Estimates, from a fitted model

Columns: ML-estimated band gap [electronvolts]; ML-estimated bulk modulus B [GPa]; ML-estimated melting point [kelvin]; ML-estimated volume per atom [Å³/atom]
Rb6CaGd2Sb4Se17, 1.53 21 987 32.2
Li6Cl3N, 3.47 35 949 15.19
Sr0.9Ba2.1SnSb2Se8, 1.15 31 1091 30.1
Cs3RhCl6, 2.32 15 836 33.4
InGaBSb3, 0.48 67 867 26.0
NdMg3P3, 1.18 62 1701 22.1
TiFeBrO3, 1.75 57 1345 15.59
As0.96P0.04, 0.71 35 795 22.7
Bi2CoCrO6, 1.60 100 1316 12.61
GdB(NbSe4)2, 1.12 49 1309 23.5
RbGdGeS4, 3.37 27 1302 26.3
CeBi2I5O11, 2.49 44 987 18.52
Nb4PbO11, 3.10 150 1577 12.81
BaMg2N2, 2.32 80 1592 15.97
trigonal HfS0.3Se1.7 (#164), 1.26 37 1636 24.5
SrLu2Te4, 1.54 43 1698 32.9
InC2SeBr3O6, 3.59 14 587 19.91
ZnS0.05O0.95, 3.15 140 2009 12.37
Cs3Bi1.21Sb0.79Br9, 2.40 14 939 38.5
K2NaFeCl6, 2.20 22 755 25.5
Pr3B5O12, 5.96 140 1632 11.02
Bi2Pb2.98Sr0.02S6, 0.74 42 1114 25.8
Zn0.89Be0.11O, 3.58 150 1923 11.46
In0.6Ga0.2As0.8P0.4, 0.92 56 1030 23.9